Machine-learning estimates, not calculations

theta-Al2O3, As-on-O substitution adjacent to a single F interstitial | ML-predicted HSE06 | Fermi-level-dependent binding energy at the valence band's top 2.54 eV